# Surrogate-model predictions for materials that may not exist (not calculations)

Calculations on Pd on Cd's site in HgCd7Te8 (F-43m) (in the growth that favours it most) with ML-r²SCAN+rVV10 with HSE06 band edges (remark: further charges may be stable) yield a formation energy with Fermi level in mid gap of 1.2 eV.
Calculations on S on F's site in LiAuF4 (C2/c) (in the growth that favours it most) with ML-r²SCAN with HSE06 band edges (remark: further charges may be stable) yield a formation energy with Fermi level in mid gap of 5.7 eV.
With ML-r²SCAN+rVV10, we obtain for Al(111) on top of LaScO$_{3}$(100) (remark: this method failed a lab check) a work of separation of 1.3 J/m².
Calculations on amorphous Si68Ca21W11 oxynitride with 32% N with ML-r²SCAN with HSE06's shift (remark: a learned potential made the glass; this method failed a lab check) yield a predicted Tauc gap of 4.2 eV.